Surrogate-model predictions

[ML-predicted r2SCAN+rVV10] R-3m Y2C(0001) on P-4m2 CdZnTe2(001) [zincblende (100)] (remark: this method failed a lab check: work of separation): work of separation = 1.91 J/m²
[ML-predicted r2SCAN+rVV10] P4₂/mnm CoF₂(100) with a Fm3̄m Ba₂MgWO₆(110) overlayer: work of separation = 1.59 J/m²
[ML-predicted r2SCAN+rVV10] Pm3̄m Ca₃SnO(100) with a P6₃/mmc BaNiO₃(112̄0) overlayer: work of separation = 1.71 J/m²
[ML-predicted r2SCAN+rVV10] Sr(001) on MoO2(−101) (tugarinovite structure) (remark: this method has passed no lab check, and failed one on pairs that react): work of separation = 2.18 J/m²
[ML-predicted r2SCAN+rVV10] Pm3̄m Ca₃SnO(110) with a F4̄3m GaAs(110) overlayer: work of separation = 0.97 J/m²
[ML-predicted r2SCAN+rVV10] I4̄2d MgGeAs₂(001) with a R3̄m KDyS₂(101̄4) overlayer: work of separation = 0.79 J/m²
[ML-predicted r2SCAN+rVV10] P6422 TaSi2(10-11) on F-43m AgI(110) (remark: this method failed a lab check: work of separation): work of separation = 0.92 J/m²
[ML-predicted r2SCAN+rVV10] P6₃/mmc Ti₃Al(0001) with a Cmcm ZrSi(001) overlayer: work of separation = 3.56 J/m²
[ML-predicted r2SCAN+rVV10] Fm3̄m Ir(110) with an I4/mmm Pt₂Si(112) overlayer: work of separation = 3.91 J/m²
[ML-predicted r2SCAN+rVV10] F4̄3m AgI(110) with an Im3̄m Mo(110) overlayer (remark: this method failed a lab check: work of separation): work of separation = 1.53 J/m²
[ML-predicted r2SCAN+rVV10] P4̄m2 InGaAs₂(100) [zincblende (110)] with a Pnma LaYO₃(100) overlayer: work of separation = 1.41 J/m²
[ML-predicted r2SCAN+rVV10] Pm-3m SrTl(100) on Fm-3m Pd(100): work of separation = 3.28 J/m²
[ML-predicted r2SCAN+rVV10] Pm3̄m PrMg(100) with a Pm3̄m VIr₃(110) overlayer: work of separation = 4.19 J/m²
[ML-predicted r2SCAN+rVV10] C2/m NbTe₂(201̄) with a P6₃/mmc Zr(0001) overlayer: work of separation = 2.11 J/m²
[ML-predicted r2SCAN+rVV10] Fm3̄m LaSb(100) with a R3̄m PdCoO₂(0001) overlayer: work of separation = 3.19 J/m²
[ML-predicted r2SCAN+rVV10] I41/amd Sn(100) on Fd-3m Si(111) (remark: this method failed a lab check: work of separation): work of separation = 1.9 J/m²